# Neural-network predictions for known or invented materials

SnLa₄AsTe₂ [P2/m] was studied in ML-r2SCAN+rVV10, where its ħω_p equals 3.00 eV.

Ag5SbSe5 [C2/m] was studied in ML-DFT (r2SCAN), where its ħω_p equals 3.20 eV.

Y₈As₃PS₃ [R3̄m] was studied in ML-DFT (r2SCAN), where its ħω_p equals 2.97 eV.

Ga₄Cr₂Mn₆As₃N [Pc] was studied in ML-DFT (r2SCAN), where its ħω_p equals 1.98 eV.